None of the values below was calculated or measured; each is a machine-learned estimate of what the named method would yield. Some random noise has been added.

Within surrogate HSE06 hybrid DFT, the binding energy E$_{b}$ (neutral defects, positive if bound) for a vacancy of Si next to vanadium on Si's site in zinc-blende SiGe (F-43m, an ordered alloy) comes to 2.4 eV.
Checked the surrogate r²SCAN+rVV10 relaxed work of separation (impurity left on the energetically preferred surface) for Cu (111) deposited over H at an areal density of 9.9 nm^-2 on anti-CdI2-type Nb2C (01-11) (remark: this method has passed no lab check, and failed one on pairs that react) and got 2.7 J m⁻².
We report the surrogate r²SCAN+rVV10 work of separation (relaxed, with the impurity staying on whichever surface gives the lower energy) for an interface holding Mg at a dose of 4.5e14 cm^-2 between La (001) and A-type sesquioxide-type La2O3 (0001) (remark: this method failed a lab check: a work of adhesion's change between two substrates) as 1.2 J m⁻².
Property: dopant segregation energy (positive if the dopant prefers the semiconductor interior to every interface site); system: Bi substituting for Ge where VGe2 meets Ge (110) (remark: an idealized interface); surrogate r2SCAN meta-GGA value: -1.17 eV.
For the binding energy (positive if they attract) (between neutral defects) for O on C's site next to interstitial Zr in C (Fd-3m), the surrogate HSE06 hybrid DFT value is about 7.74 eV.
Result for the VGe2/Ge (110) interface with the Pt interstitial (remark: an idealized interface), surrogate r2SCAN meta-GGA level, segregation energy (negative when the best interface site is more stable than a site inside the semiconductor): -1.7 eV.
If surrogate HSE06 hybrid DFT is used for a single C interstitial trapped by a vacant site bordered by four Be in substitutional positions in diamond cubic Si (Fd-3m), the resulting sequential binding energy (energy with which the preformed neutral cluster holds one further neutral interstitial) is about 2.2 eV.
Next is the (P$_\text{Sn}$–Mo$_\text{Sn}$) defect complex in α-OSn (P4/nmm), where surrogate HSE06 hybrid DFT puts the E$_{b}$ (neutral pair from neutral constituents, positive if bound) at 0.27 eV.
Turning to Sb (0001) on rock salt-type NaCl (001) with C impurities at 5.6e14 cm⁻² trapped beneath the film (remark: not checked against measurements), the surrogate r2SCAN meta-GGA relaxed work of separation amounts to about 0.0 J m⁻².
When the S_Ge–Pd_i center in germanium is treated with surrogate HSE06 hybrid DFT, the association energy (energy released on pairing) for neutral pair from neutral constituents is 0.83 eV.
Q: What is the surrogate HSE06 hybrid DFT trap binding energy (last interstitial only, all species neutral, positive if trapped) for a single Hf interstitial attached to the MgV cluster in elemental silicon? A: 3.0 eV.
Method: surrogate r2SCAN meta-GGA; property: work of separation after relaxation; structure: Sn (100) on W-terminated CuAl2-type W2B (001) with an amount of H equivalent to 2/3 ML between them (remark: not checked against measurements); value: 1.6 J m⁻².
What does surrogate r2SCAN meta-GGA give for the work of separation (relaxed separated slabs minus the joined interface, per unit area, with the impurity on its preferred side) of a layer of Au (111) on a substrate of Co2Si-type Ni2Si (210) with 3.2e14 O atoms per square centimetre sandwiched between them (remark: not checked against measurements)? 1.5 J m⁻².
Note on a film of NiAl (110) on fluorite-type ThO2 (111) with 6.3 B atoms per square nanometre at the interface (remark: not checked against measurements): impurity-modified work of separation with surrogate r2SCAN meta-GGA is 1.4 J m⁻².
The predicted binding energy E_b for neutral defects (positive if bound) for B(i)–Bi(O) in α-SnO, using surrogate HSE06 hybrid DFT, is 0.8 eV.
The value we adopt for the surrogate HSE06 hybrid DFT E_bind for neutral pair from neutral constituents (positive = bound) of F on C's site next to interstitial Li in 4H-SiC (P63mc) is 1.3 eV.
At the surrogate r2SCAN meta-GGA level, the interface segregation energy (lowest-energy interface site minus semiconductor bulk site) for the Y/Ge (111) heterointerface hosting the Ru_i defect (remark: an idealized interface) is -1.63 eV.
Entry for a vacancy of Y next to interstitial Ru in cubic Y2O3 (Ia-3): surrogate HSE06 hybrid DFT pairing energy (neutral defects, positive if bound) = 8.7 eV.
